Estimated by a model fitted to DFT

monoclinic ZrO2 [P21/c], Ga on Zr's site next to Si on O's site
functional: ML-HSE06
binding energy Eb (Ga(Zr)′ + Si(O)′ ⇌ (Ga(Zr)–Si(O))′′, > 0 is attractive): 1.25 eV

carborundum [F-43m], diffusion of Si-site In via Si vacancies, 3C, neutral charge state
functional: estimated r2SCAN
migration barrier: 6.08 eV

monoclinic hafnium(IV) oxide [P21/c], B at the Hf position complexed with As at the O position
functional: surrogate HSE06
binding energy Eb (neutral pair from neutral constituents, > 0 is attractive): 4.14 eV

quartz-type germanium(IV) oxide, Te at the O position complexed with Si at the Ge position
functional: ML-predicted HSE06
binding energy Eb (Si(Ge)× + Te(O)× ⇌ (Si(Ge)–Te(O))×, > 0 is attractive): -0.07 eV

hafnium(IV) silicate [I41/amd], Zr at the Si position complexed with Al at the Si position
functional: ML-predicted HSE06
binding energy Eb (EF at the VBM, > 0 is attractive): 0.13 eV

gallium mononitride, Ni interstitial complexed with the Fe interstitial
functional: ML-estimated HSE06
binding energy Eb (Fe(i)× + Ni(i)× ⇌ (Fe(i)–Ni(i))×, > 0 is attractive): 0.41 eV

boron nitride [P63/mmc], Co interstitial migration, hexagonal, neutral charge state
functional: ML-predicted r2SCAN
migration barrier: 0.1 eV

β-trisilicon tetranitride, Zr at the Si position complexed with La at the Si position
functional: estimated HSE06
remark: shallow levels aren't counted
charge-state transition level (+/0) referenced to the VBM: 0.66 eV

alpha-Al2O3 [R-3c], In on Al's site next to Te on O's site
functional: ML-estimated HSE06
remark: shallow levels aren't counted
charge-state transition level (4+/3+) referenced to the VBM: 0.57 eV

β-gallium sesquioxide [C2/m], Na at the Ga position complexed with I at the O position
functional: ML-HSE06
binding energy Eb (neutral pair from neutral constituents, > 0 is attractive): 4.77 eV

indium monophosphide, C at the P position complexed with Be at the In position
functional: ML-predicted HSE06
remark: shallow levels aren't counted
charge-state transition level (+/-) under the CBM: 1.09 eV

titanium(IV) oxide [I41/amd], Cr interstitial migration, anatase, 2+ charge state
functional: ML-predicted r2SCAN
migration barrier: 1.02 eV